Surrogate-model predictions

Q: What does ML-HSE06 give for the +1 state of interstitially diffusing Ga in α-quartz SiO2?
A: The rate-limiting migration barrier is 0.31 eV.